Surrogate-model predictions

Q: What does ML-r²SCAN+rVV10 give for orthorhombic ZnO2H2 (001) on an orthorhombic PdS2 (001) substrate?
A: The ideal work of separation is 0.31 J/m².

Task: estimate the ML-r²SCAN+rVV10 result for tetragonal CuAu (110) on a tetragonal Ca4As2O (001) substrate (remark: this method failed a lab check: work of separation).
Answer: ideal work of separation 1.34 J/m²

Task: estimate the ML-r²SCAN+rVV10 result for P21/m HfTe3(001) on P21/c Ca3WO6(001) (remark: this method failed a lab check: work of separation).
Answer: ideal work of separation 0.47 J/m²

Q: What does ML-r²SCAN+rVV10 give for R-3m SrCN2(01-12) on R3c BiAlO3(11-20)?
A: The ideal work of separation is 1.42 J/m².

Q: What does ML-r²SCAN+rVV10 give for Fm-3m Cu(110) on P6/mmm LaGa2(10-11)?
A: The ideal work of separation is 2.39 J/m².

Q: What does ML-r²SCAN+rVV10 give for orthorhombic Fe3C (010) on a cubic LuRh2 (111) substrate?
A: The ideal work of separation is 4.72 J/m².

Q: What does ML-r²SCAN+rVV10 give for orthorhombic Cu2SnTe3 (010) on a cubic SnF3 (110) substrate (remark: this method failed a lab check: work of separation)?
A: The ideal work of separation is 0.33 J/m².

Task: estimate the ML-r²SCAN+rVV10 result for orthorhombic IrSi (011) on a hexagonal Nb3Te4 (10-10) substrate.
Answer: ideal work of separation 1.76 J/m²

Task: estimate the ML-r²SCAN+rVV10 result for cubic MgPd (111) on a cubic Rb2SnCl6 (111) substrate (remark: this method failed a lab check: work of separation).
Answer: ideal work of separation 1.26 J/m²

Q: What does ML-r²SCAN+rVV10 give for monoclinic Pd7Se2 (001) on a cubic NbRh3 (100) substrate?
A: The ideal work of separation is 4.07 J/m².

Task: estimate the ML-r²SCAN+rVV10 result for the Mg (0001)/ZnGa2O4 (001) interface (remark: this method failed a lab check: a work of adhesion's change between two substrates).
Answer: ideal work of separation 1.24 J/m²

Task: estimate the ML-r²SCAN+rVV10 result for hexagonal Ti5Si3 (0001) on a cubic TbHg (100) substrate.
Answer: ideal work of separation 3.02 J/m²

Task: estimate the ML-r²SCAN+rVV10 result for the Co (0001)/α-silicon nitride-type Si3N4 (10−10) interface (remark: this method failed its lab check).
Answer: ideal work of separation 2.48 J/m²

Q: What does ML-r²SCAN+rVV10 give for cubic HoTl (111) on a tetragonal BaHBr (001) substrate (remark: this method failed a lab check: work of separation)?
A: The ideal work of separation is 0.53 J/m².

Task: estimate the ML-r²SCAN+rVV10 result for hexagonal Ho (0001) on an orthorhombic TaNi3 (010) substrate.
Answer: ideal work of separation 4.33 J/m²

Task: estimate the ML-r²SCAN+rVV10 result for cubic NbO (100) on a tetragonal BaNb4O6 (100) substrate.
Answer: ideal work of separation 4.86 J/m²

Task: estimate the ML-r²SCAN+rVV10 result for P63/mmc PdTe(10-11) on Pmn21 AgCd2GaS4(010) (remark: this method failed a lab check: work of separation).
Answer: ideal work of separation 0.79 J/m²

Task: estimate the ML-r²SCAN+rVV10 result for hexagonal Zn (0001) on a tetragonal Zr5Te4 (100) substrate.
Answer: ideal work of separation 0.64 J/m²

Q: What does ML-r²SCAN+rVV10 give for TiAl(101) on Ru-ended RuSi(111) (caesium chloride structure) (remark: this method has passed no lab check, and failed one on pairs that react)?
A: The ideal work of separation is 4.04 J/m².

Q: What does ML-r²SCAN+rVV10 give for cubic Ti3AlC (100) on a cubic AlAs (110) substrate (remark: this method failed a lab check: work of separation)?
A: The ideal work of separation is 1.85 J/m².

Q: What does ML-r²SCAN+rVV10 give for TiN(001) on Al-ended Ti3AlC2(0001) (312 MAX structure) (remark: this method has passed no lab check, and failed one on pairs that react)?
A: The ideal work of separation is 1.43 J/m².

Q: What does ML-r²SCAN+rVV10 give for P-3m1 Ta2C(0001) on I41/amd YSi2(103)?
A: The ideal work of separation is 3.81 J/m².

Q: What does ML-r²SCAN+rVV10 give for Fm-3m Fe3Si(111) on Pm-3m MgPd(111)?
A: The ideal work of separation is 2.99 J/m².

Task: estimate the ML-r²SCAN+rVV10 result for P63/mmc Os(0001) on Pnma SrV2O6(100) (remark: this method failed a lab check: work of separation).
Answer: ideal work of separation 0.9 J/m²

Task: estimate the ML-r²SCAN+rVV10 result for trigonal Ta2C (0001) on a cubic Al (100) substrate.
Answer: ideal work of separation 4.29 J/m²

Q: What does ML-r²SCAN+rVV10 give for hexagonal Pt2Ge (10-10) on a tetragonal SrTiN2 (001) substrate (remark: this method failed a lab check: work of separation)?
A: The ideal work of separation is 1.36 J/m².

Q: What does ML-r²SCAN+rVV10 give for hexagonal NbAu2 (11-20) on a monoclinic Nb6C5 (110) substrate?
A: The ideal work of separation is 3.5 J/m².

Task: estimate the ML-r²SCAN+rVV10 result for the Cd (0001)/YVO4 (100) interface (remark: this method failed a lab check: a work of adhesion's change between two substrates).
Answer: ideal work of separation 0.44 J/m²

Task: estimate the ML-r²SCAN+rVV10 result for the Sn (100)/corundum-type Ga2O3 (0001) interface (remark: this method failed a lab check: a work of adhesion's change between two substrates).
Answer: ideal work of separation 0.8 J/m²

Task: estimate the ML-r²SCAN+rVV10 result for cubic ZrB12 (110) on a rhombohedral RbSmS2 (10-14) substrate (remark: this method failed a lab check: work of separation).
Answer: ideal work of separation 1.34 J/m²

Task: estimate the ML-r²SCAN+rVV10 result for cubic Nb3Pt (111) on a rhombohedral Sb2Te3 (0001) substrate (remark: this method failed a lab check: work of separation).
Answer: ideal work of separation 2.82 J/m²

Q: What does ML-r²SCAN+rVV10 give for Pnnm PtGe2(110) on Cmcm YGe3(001)?
A: The ideal work of separation is 1.56 J/m².